Task: estimate the ML-HSE result for C vacancy in Cs7(CN)Br6 in Cm (remark: further charges may be stable).
Answer: transition level above valence band (0/-1) 3.26 eV

Q: What does ML-r²SCAN with HSE06 band edges give for a substitutional O impurity at the N site (ON) in Al<sub>2</sub>C<sub>3</sub>N<sub>6</sub> in #167 (remark: further charges may be stable)?
A: The transition level above valence band (0/-1) is 3.05 eV.

Task: estimate the ML-r²SCAN with HSE06 band edges result for a substitutional H impurity at the O site (HO) in potassium thallium oxide KTlO<sub>2</sub> in #166 (remark: further charges may be stable).
Answer: transition level above valence band (0/-1) 2.13 eV

Q: What does ML-r²SCAN+rVV10 with HSE06 band edges give for a substitutional F impurity at the S site (FS) in niobium sulfide Nb<sub>2</sub>S<sub>9</sub> in #2 (remark: further charges may be stable)?
A: The transition level above valence band (0/-1) is 0.60 eV.

Task: estimate the ML-r²SCAN with HSE06 band edges result for P on S's site in Er3CuSnS7 in P63 (remark: further charges may be stable; 4f levels left out).
Answer: transition level above valence band (0/-1) 0.96 eV

Task: estimate the ML-HSE result for a substitutional Zn impurity at the Ga site (ZnGa) in bismuth gallium oxide Bi<sub>25</sub>GaO<sub>39</sub> in #1 (remark: further charges may be stable).
Answer: transition level above valence band (0/-1) 0.40 eV

Q: What does ML-HSE give for Li on Zn's site in Ba2ZnSb2 in Ibam (remark: further charges may be stable)?
A: The transition level above valence band (0/-1) is 0.01 eV.

Q: What does ML-HSE give for a missing N atom (VN) in magnesium niobium nitride Mg<sub>2</sub>NbN<sub>3</sub> in #36 (remark: further charges may be stable)?
A: The transition level above valence band (0/-1) is 3.55 eV.